Estimates, from a fitted model

# ML-estimated elastic constant c11 [gigapascals]; ML-estimated thermal conductivity [W/(m K)]; ML-estimated Debye temperature Θ_D [K]; ML-estimated compression modulus [gigapascals]
NbSi0.6P1.4 311 14.0 553 172
tungsten(II) chloride (WCl2) (Fm-3m) 62 3.24 161 30.1
Nb0.98W0.02 (Im-3m) 249 44.6 269 175
Ca2Li3Dy3Ge 46.0 1.44 216 29.6
Ru2MnBa3O9 192 1.75 348 120
Zr0.25V0.75B2 621 64 1013 241
Nd0.9Y0.1 55 9.0 161 33.4
Cd2Ge 90 12.1 231 59
SnC (P63mc) 284 145 457 136
Tl0.25K0.75CdF3 97 1.17 275 56
TaC0.912N0.048 707 44.9 581 345
La0.1Gd0.9 62 6.1 169 35.7
Ba3CuO9Sb2 189 2.43 348 109
IrS 321 32.4 279 191
Zr2Dy2O7 313 1.94 517 169
LaY2As3 151 2.62 316 80
Cu0.99Pt0.01 171 350 343 142
Re0.55Os0.45 679 56 442 383
Co0.96Ir0.04AlCu2 220 47.1 441 158
Nb0.4Ta0.6N1.06 639 47.2 568 336
Cu2AlV 170 22.6 364 136
Al3.88In0.12GaAs5 114 13.7 367 74
Hg3Bi2Ba2O8 98 1.08 190 49.8
Nb0.909Si0.12B1.88 575 63 831 284
In2I7Cl 17.4 0.443 103 10.7
GeLu 170 21.6 292 96
Pt3Ga3Yb 211 25.3 234 149
AlCo3 (Pm-3m) 204 42.1 422 169
CNi2PrSi2 253 19.1 442 144
CeSb12Mn4 117 1.71 253 63
Co1.25Ge0.94Al0.06 272 7.9 417 166
CoMnO2 225 6.5 468 158